At the ML-r²SCAN+rVV10 with HSE06 band edges level, I4/mmm ZrAl3(001) on P-1 Nb2Se9(001) (remark: this method failed a lab check) shows a Φ$_{Bn}$ of 0.61 eV.
At the ML-r²SCAN+rVV10 with HSE06 band edges level, a FePt(101) (P4/mmm) contact to AlInN$_2$(110) (Pmc2$_1$) [wurtzite (10-10)], lattice match 2 (remark: this method failed a lab check) shows a Φ$_{Bn}$ of 0.67 eV.
At the ML-r²SCAN+rVV10 with HSE06 band edges level, a Dy(10$\bar{1}$1) (P6$_3$/mmc) contact to MgB$_7$(001) (Imma) (remark: this method failed a lab check; 4f levels left out) shows a Φ$_{Bn}$ of 0.68 eV.
According to ML-r²SCAN+rVV10 with HSE06 band edges, a TiN(100) (Fm$\bar{3}$m) contact to Ca$_3$GeO(121) (Imma) (remark: this method failed a lab check) has a Φ$_{Bn}$ of 0.88 eV.